Rough figures, taken from calculations and perturbed at random

[approximate HSE06] polar orthorhombic HfO2, Lu on Hf's site: energy of the 0/-1 transition above the valence band top = 0.85 eV